Approximate values from a learned model for materials that may not exist (not first-principles results).

[ML-r²SCAN+rVV10] amorphous Al68Si32 oxide (remark: a learned potential made the glass): mass density ρ_m = 2.85 g/cm^3
[ML-r²SCAN+rVV10] amorphous Sb16Si18In13Te53 (remark: a learned potential made the glass): mass density ρ_m = 5.19 g/cm^3
[ML-r²SCAN+rVV10] a-Si–Y–Al–O–N (32.7 at.% Si, 5.7 at.% Y, 2 at.% Al, 25 at.% O and 34.6 at.% N) (remark: a learned potential made the glass): mass density ρ_m = 3.24 g/cm^3
[ML-r²SCAN+rVV10] amorphous Si77Al23 oxynitride with 16% N (remark: a learned potential made the glass): mass density ρ_m = 2.51 g/cm^3
[ML-r²SCAN+rVV10] amorphous Hf92Pb8 oxide (remark: a learned potential made the glass): mass density ρ_m = 9.41 g/cm^3
[ML-r²SCAN+rVV10] amorphous La49Zr39Ge12 oxide (remark: a learned potential made the glass): mass density ρ_m = 5.76 g/cm^3
[ML-r²SCAN+rVV10] amorphous Te56Nb44 oxide (remark: a learned potential made the glass): mass density ρ_m = 5.04 g/cm^3
[ML-r²SCAN] amorphous Co58Cr34B8 (remark: a learned potential made the glass): mass density ρ_m = 7.82 g/cm^3
[ML-r²SCAN+rVV10] amorphous Zn50As50 oxide (remark: a learned potential made the glass): mass density ρ_m = 4.84 g/cm^3
[ML-r²SCAN] amorphous Ta69Al31 (remark: a learned potential made the glass): mass density ρ_m = 12.76 g/cm^3
[ML-r²SCAN] amorphous La70Al30 (remark: a learned potential made the glass): mass density ρ_m = 5.53 g/cm^3
[ML-r²SCAN+rVV10] a-Si–B–Al–O–N (27.2 at.% Si, 5.1 at.% B, 4.4 at.% Al, 52.5 at.% O and 10.8 at.% N) (remark: a learned potential made the glass): mass density ρ_m = 2.36 g/cm^3
[ML-r²SCAN+rVV10] a-Ta–Y–Zr–Sc–O (12.1 at.% Ta, 9.7 at.% Y, 7.7 at.% Zr, 4 at.% Sc and 66.4 at.% O) (remark: a learned potential made the glass): mass density ρ_m = 6.43 g/cm^3
[ML-r²SCAN+rVV10] a-Zr–B–O–N (20.8 at.% Zr, 18.4 at.% B, 43.7 at.% O and 17 at.% N) (remark: a learned potential made the glass): mass density ρ_m = 4.30 g/cm^3
[ML-r²SCAN+rVV10] a-NbSiS (atomic ratio Nb:Si:S = 34:6:60) (remark: a learned potential made the glass): mass density ρ_m = 4.14 g/cm^3
[ML-r²SCAN+rVV10] amorphous In55Zn18Hf16Mn11 oxide (remark: a learned potential made the glass): mass density ρ_m = 6.95 g/cm^3